Properties predicted by machine learning for materials that may not exist (not calculations).

YNbO4 (C2/c), at 300 K; ML-DFT-r2SCAN; lattice thermal conductivity of a polycrystal with 100 nm grains 3.95 W m⁻¹ K⁻¹